Surrogate-model predictions

estimated HSE06 gives Co at an interstitial site as a nearest neighbour of C on the Ge sublattice in diamond-cubic Ge a binding energy, neutral complex from neutral partners of -0.01 eV.
ML-HSE06 gives substitutional silicon on the oxygen sublattice paired with strontium substituting for silicon in α-quartz SiO2 a complex binding energy, Si_O(+2) + Sr_Si(0) → Si_O–Sr_Si(+2) of 7.98 eV.